Surrogate-model predictions

Crystal & Method & Remark & Interfacial work of separation [J/m^2] \\
\hline
NbIr3(100)/Ge(110) interface & estimated r2SCAN+rVV10 & this method failed a lab check: work of separation & 4.21 \\
I4/mmm Cs2HgO2(101) on I41/a CaZnF4(112) & estimated r2SCAN+rVV10 & - & 0.44 \\
Hf(0001)/MnP-structured NiSi(111) & estimated r2SCAN+rVV10 & this method has passed no lab check, and failed one on pairs that react & 4.32 \\
Ir4Si5(001)/Cu2CdSiTe4(103) interface & estimated r2SCAN+rVV10 & this method failed a lab check: work of separation & 1.3 \\
AuSn4(001)/Zr(0001) interface & estimated r2SCAN+rVV10 & - & 2.84 \\
Sb(0001)/t-ZrO2(001) interface & estimated r2SCAN+rVV10 & this method failed a lab check: work of separation & 0.37 \\
In(110)/HoRh(110) interface & estimated r2SCAN+rVV10 & - & 2.08 \\
AlB2(10-12)/Ba2PbO4(001) interface & estimated r2SCAN+rVV10 & this method failed a lab check: work of separation & 2.47 \\
YMg(110)/YH2(111) interface & estimated r2SCAN+rVV10 & - & 1.48 \\
Ir(111)/WTe2(001) interface & estimated r2SCAN+rVV10 & - & 1.46 \\
TiSe(10-10)/Ca4Bi2O(001) interface & estimated r2SCAN+rVV10 & this method failed a lab check: work of separation & 0.43 \\
cubic C(111)/ZnWO4(110) interface & estimated r2SCAN+rVV10 & - & 2.21 \\
hexagonal GaN(0001)A/ScCl3(0001) interface & estimated r2SCAN+rVV10 & - & 0.72 \\
FeRh(100)/YRh2(100) interface & estimated r2SCAN+rVV10 & - & 3.99 \\
WSi2(110)/CdTe(111)B interface & estimated r2SCAN+rVV10 & this method failed a lab check: work of separation & 1.46 \\
Zr(10-11)/NbP(103) interface & estimated r2SCAN+rVV10 & - & 3.96 \\
HfSiS(001)/NbRh3(100) interface & estimated r2SCAN+rVV10 & - & 2.25 \\
VN(100)/BaAg5(0001) interface & estimated r2SCAN+rVV10 & - & 1.31 \\
C2 Ni5Ge3(110) on P63/mmc MnAs(10-10) & estimated r2SCAN+rVV10 & - & 2.12 \\
SnSb2Te4(0001)/BaMg2P2(0001) interface & estimated r2SCAN+rVV10 & - & 0.56 \\
CdGeAs2(110)/PrOI(001) interface & estimated r2SCAN+rVV10 & - & 0.2 \\
C2/m TaTe2(20-1) on I4/mcm RbN3(100) & estimated r2SCAN+rVV10 & this method failed a lab check: work of separation & 0.27 \\
ZrTe(10-11)/Ta3N5(001) interface & estimated r2SCAN+rVV10 & this method failed a lab check: work of separation & 2.99 \\
IrSi(101)/Ta2C(0001) interface & estimated r2SCAN+rVV10 & - & 4.93 \\